Surrogate-model predictions

{"compound": "cubic Mo3Ge (100) with a cubic MgCu2 (100) overlayer", "method": "estimated r²SCAN+rVV10", "work per unit area to separate the interface into two free surfaces [J/m²]": 3.66}
{"compound": "Pm-3m YPd3(100) on P63/mmc PtSb(10-10)", "method": "estimated r²SCAN+rVV10", "work per unit area to separate the interface into two free surfaces [J/m²]": 2.35}
{"compound": "hexagonal Er (10-10) with a tetragonal W5Si3 (101) overlayer", "method": "estimated r²SCAN+rVV10", "work per unit area to separate the interface into two free surfaces [J/m²]": 3.69}
{"compound": "Fm-3m Al(100) on I4/mmm Dy2O2Te(103)", "method": "estimated r²SCAN+rVV10", "remark": "this method failed a lab check: work of separation", "work per unit area to separate the interface into two free surfaces [J/m²]": 1.07}
{"compound": "Im-3m Li(100) on Cmcm HfSi2(001)", "method": "estimated r²SCAN+rVV10", "work per unit area to separate the interface into two free surfaces [J/m²]": 1.88}
{"compound": "monoclinic MoTe2 (001) with a cubic PtIn2 (110) overlayer", "method": "estimated r²SCAN+rVV10", "work per unit area to separate the interface into two free surfaces [J/m²]": 0.76}
{"compound": "Im-3m V(110) on Ama2 Sr2GeSe4(100)", "method": "estimated r²SCAN+rVV10", "remark": "this method failed a lab check: work of separation", "work per unit area to separate the interface into two free surfaces [J/m²]": 2.29}
{"compound": "tetragonal FePt (001) with a cubic Rh (111) overlayer", "method": "estimated r²SCAN+rVV10", "work per unit area to separate the interface into two free surfaces [J/m²]": 5.11}